Machine-learning estimates, not calculations

{"compound": "Os(0001) bonded to In₂O₃(0001) (corundum structure)", "method": "surrogate r2SCAN+rVV10", "remark": "this method failed a lab check: a work of adhesion's change between two substrates", "interfacial work of separation [J/m^2]": 1.26}
{"compound": "Tl₂PtCl₆(100) (Fm3̄m) covered by RbH(100) (Fm3̄m)", "method": "surrogate r2SCAN+rVV10", "interfacial work of separation [J/m^2]": 0.37}